Surrogate-model predictions

Cu3Al(021) on an AuI(001) substrate by ML-r2SCAN+rVV10 (remark: this method failed a lab check: work of separation) => work of separation 0.52 J/m^2
LaPd3(100) on a Li3N(10-10) substrate by ML-r2SCAN+rVV10 (remark: this method failed a lab check: work of separation) => work of separation 1.6 J/m^2
R-3m TlBiS2(10-14) on C2/c VS4(11-1) by ML-r2SCAN+rVV10 => work of separation 0.33 J/m^2
CoSi2(111) on a MgPdF6(0001) substrate by ML-r2SCAN+rVV10 (remark: this method failed a lab check: work of separation) => work of separation 3.69 J/m^2
La(001) on OsO2(110) (rutile structure) by ML-r2SCAN+rVV10 (remark: this method has passed no lab check, and failed one on pairs that react) => work of separation 4.59 J/m^2
Lu2Ti2O7(110) on a rhombohedral BaTiO3(11-20) substrate by ML-r2SCAN+rVV10 => work of separation 1.22 J/m^2
Ni3C(10-14) on a ScGe(111) substrate by ML-r2SCAN+rVV10 => work of separation 3.35 J/m^2
CoAl(110)/GaN(11−20) stack by ML-r2SCAN+rVV10 (remark: this method failed its lab check) => work of separation 2.09 J/m^2
SiO2(100) (P41212) on a Tl2PtCl6(110) substrate by ML-r2SCAN+rVV10 => work of separation 1.08 J/m^2
YB4(001) on a Nb2Se3(10-1) substrate by ML-r2SCAN+rVV10 => work of separation 1.8 J/m^2
TiSe2(0001) on a Mo3B2(110) substrate by ML-r2SCAN+rVV10 => work of separation 2.27 J/m^2
Ta2C(01-11) on a CuScO2(10-10) substrate by ML-r2SCAN+rVV10 (remark: this method failed a lab check: work of separation) => work of separation 2.41 J/m^2
I4/mmm WSi2(101) on Fm-3m NaBr(100) by ML-r2SCAN+rVV10 (remark: this method failed a lab check: work of separation) => work of separation 0.37 J/m^2
Pm-3m TaIr3(110) on F-43m CdTe(110) by ML-r2SCAN+rVV10 (remark: this method failed a lab check: work of separation) => work of separation 2.18 J/m^2
LuMg(110) on a NdMg2(110) substrate by ML-r2SCAN+rVV10 => work of separation 1.99 J/m^2
K2O(111) on an AlAs(111)A substrate by ML-r2SCAN+rVV10 => work of separation 0.46 J/m^2